Surrogate-model predictions

With surrogate HSE06, we obtain for Lu on Ga's site next to S on O's site in monoclinic Ga2O3 (remark: shallow levels aren't counted) an energy of the +2/0 transition above the valence band top of 1.69 eV. Calculations on the nearest-neighbour configuration of substitutional Mg on the Hf site and B substituting for Hf in monoclinic HfO2 with estimated HSE06 yield a binding energy, neutral complex from neutral partners of 1.37 eV. Calculations on the P_N substitutional defect next to the Te-on-N substitution in hexagonal GaN with surrogate HSE06 yield a binding energy (positive if they attract) (P_N(0) + Te_N(+1) → P_N–Te_N(+1)) of 0.05 eV. Calculations on a single Zn atom replacing Si adjacent to substitutional O on the Si site in 4H-SiC (P63mc) with ML-HSE06 (remark: shallow levels aren't counted) yield a 0/-1 transition level relative to the CBM (downward) of 1.62 eV.